formula & space group & case & method & remark & result \\
\hline
crystalline PdRu electrode on a-HfO$_{2}$ & - & - & ML-r2SCAN meta-GGA & a learned potential made the glass; this method failed a lab check & effective work function 4.81 eV \\
Zr–Ti–La–O glass (25.8 at.% Zr, 4.7 at.% Ti, 3.4 at.% La and 66.1 at.% O) & - & - & ML-r2SCAN with HSE06's shift & a learned potential made the glass; this method failed a lab check & predicted Tauc gap 4.55 eV \\
NaSn$_{6}$Ge$_{24}$MoSb$_{32}$ & #1 & - & ML-r2SCAN+rVV10 & - & formation energy 0.08 eV per atom \\
Ca$_{3}$ScN$_{4}$ & #65 & neutral N vacancy (V$_\text{N}$), N-rich regime & ML-r2SCAN meta-GGA & - & formation energy -0.34 eV \\
CaNdNiTaO$_{6}$ & #7 & - & ML-r2SCAN+U & - & electron effective mass 7.3 electron masses \\
Ca$_{3}$Pt$_{2}$Zn$_{4}$ & #12 & - & ML-r2SCAN meta-GGA & - & predicted band gap 0.00 eV \\
Si$_{2}$Se & #18 & - & ML-r2SCAN+rVV10 & - & shear modulus 27.1 GPa \\
Ge–B–O–N glass (37.6 at.% Ge, 2 at.% B, 24.8 at.% O and 35.6 at.% N) & - & - & ML-r2SCAN+rVV10 & a learned potential made the glass & density 4.52 g/cm³ \\
TaCu2Ni7Ir21 & I4/mmm & (112) surface & ML-r2SCAN meta-GGA & - & surface energy 2.55 J/m² \\
Nb–Ti–Si–O glass (14.5 at.% Nb, 9.9 at.% Ti, 6.5 at.% Si and 69.1 at.% O) & - & - & ML-r2SCAN+rVV10 & a learned potential made the glass & Young's modulus 77 GPa \\
Sb$_{7}$Te$_{3}$ glass & - & - & ML-r2SCAN with HSE06's shift & a learned potential made the glass; this method failed a lab check & predicted Tauc gap 0.28 eV \\
BaSr$_{6}$Ca$_{2}$ & #12 & (31$\bar{2}$)-oriented surface & ML-r2SCAN meta-GGA & - & surface energy 0.37 J/m² \\